# ML estimates for known or invented materials (not simulated directly)

Calculations on orthorhombic Sr4Zr9Si3Sn4Pb12O48 (space group Pmn21) with ML-r²SCAN yield a max. polar LO freq. of 932 1/cm. Calculations on AcInO3 (space group Pnma) with ML-r²SCAN yield a max. polar LO freq. of 609 1/cm. Calculations on monoclinic sodium sulfide (Na5S8) (space group C2/m) with ML-r2SCAN+U and PBEsol+U yield a max. polar LO freq. of 477 1/cm. Calculations on triclinic LiLaIn2Sn2Te9 (space group P1) with ML-r2SCAN and r2SCAN+rVV10 yield a max. polar LO freq. of 271 1/cm. Calculations on trigonal cadmium tantalum oxide (CdTa2O6) (space group P-31m) with ML-r²SCAN yield a max. polar LO freq. of 761 1/cm. Calculations on ZnGa4Hg3As4S4 (space group R3m) with ML-r²SCAN yield a max. polar LO freq. of 350 1/cm. Calculations on orthorhombic Ca4SbNTe (space group Cmcm) with ML-r2SCAN and r2SCAN+rVV10 yield a max. polar LO freq. of 454 1/cm. With ML-r²SCAN, we obtain for SrAl2(PO4)2F2 (space group P212121) a max. polar LO freq. of 1214 1/cm. Calculations on LaInS3 (space group P21/m) with ML-r2SCAN and r2SCAN+rVV10 yield a max. polar LO freq. of 365 1/cm. Calculations on LaZn3P3 (space group P63/m) with ML-r2SCAN and r2SCAN+rVV10 yield a max. polar LO freq. of 348 1/cm. Calculations on orthorhombic ZnSi2O5 (space group Cmcm) with ML-r²SCAN yield a max. polar LO freq. of 1197 1/cm. With ML-r2SCAN and r2SCAN+rVV10, we obtain for monoclinic NH4PO2 (space group P21/c) a max. polar LO freq. of 3460 1/cm. Calculations on trigonal barium lutetium uranium oxide (Ba3Lu2UO9) (space group P-3m1) with ML-r²SCAN yield a max. polar LO freq. of 734 1/cm. Calculations on Cs5V2Cd4HgSe11 (space group R3m) with ML-r2SCAN and r2SCAN+rVV10 yield a max. polar LO freq. of 330 1/cm. Calculations on cubic B7AlP8 (space group F-43m) with ML-r²SCAN yield a max. polar LO freq. of 771 1/cm. Calculations on SrLa3SbSe4 (space group P2/m) with ML-r2SCAN and HSE06 yield a max. polar LO freq. of 204 1/cm.